Machine-learning estimates, not calculations

According to ML-HSE06, substitutional Nb on the Si sublattice beside a C atom occupying a Si site in low quartz (SiO2) has a complex binding energy, C_Si(0) + Nb_Si(-1) → C_Si–Nb_Si(-1) of 1.49 eV. According to estimated HSE06, indium substituting for zirconium paired with interstitial lithium in monoclinic ZrO2 [P21/c] (remark: shallow levels aren't counted) has a transition level above valence band (0/-2) of 5.18 eV. According to ML-HSE06, a nearest-neighbor pair of a lithium atom at an interstitial site and interstitial cobalt in Ge-I has a pair binding energy at total charge +2 of -0.18 eV. According to ML-predicted HSE06, mobile interstitial Pd carrying total charge +2 in SnO (tetragonal) has a diffusion barrier of 0.94 eV. At the ML-estimated HSE06 level, the 1NN complex of a single W atom replacing Hf with one Si atom in place of a host Hf atom in o-HfO2 [Pca21] (remark: shallow levels aren't counted) shows a transition level for -2/-3 relative to the VBM of 5.19 eV. According to ML-predicted HSE06, Sn substituting for C with Au on the C sublattice as its nearest neighbour in 4H-SiC (remark: shallow levels aren't counted) has a 0/-1 level relative to the VBM of 1.56 eV. According to ML-estimated HSE06, Cl replacing a S atom next to interstitial Li in 2H-MoS2 [P63/mmc] (remark: shallow levels aren't counted) has a position of the +1/0 level above the VBM of 1.3 eV. At the ML-HSE06 level, Al on La's site next to C on O's site in hexagonal La2O3 (remark: shallow levels aren't counted) shows a transition level above valence band (-1/-2) of 3.65 eV. At the estimated HSE06 level, interstitial germanium diffusion in CaF2 [Fm-3m] (fluorite-type, charge 0) shows a hopping barrier for long-range diffusion of 0.89 eV. At the surrogate HSE06 level, Zn-site Zr with an adjacent Zn vacancy with charge 0 in ZnO (wurtzite) shows a migration energy of 1.51 eV. At the ML-DFT-r2SCAN level, vacancy-assisted diffusion of substitutional vanadium on nitrogen sites in WC-type tantalum mononitride shows a migration barrier of 4.62 eV. According to ML-estimated HSE06, a complex of the Zr-on-Sc substitution and an extra Na atom between lattice sites at nearest-neighbour separation in cubic Sc2O3 [Ia-3] (remark: shallow levels aren't counted) has a position of the +2/0 level above the VBM of 4.81 eV.